crystal	functional	remark	result
amorphous Pb51Ge49 oxide	ML-r2SCAN with HSE06's shift	a learned potential made the glass; this method failed a lab check	estimated band gap energy by the Tauc method 3.64 eV
amorphous Sb90Hf10 oxide	ML-r2SCAN+rVV10	a learned potential made the glass	mass per unit volume 6.00 g cm⁻³